Mo2SeS3 (P3m1), Se on Mo's site | ML-DD-RSH-CAM (remark: further charges may be stable) | (0/+) defect level above the top of the valence band: 0.1 eV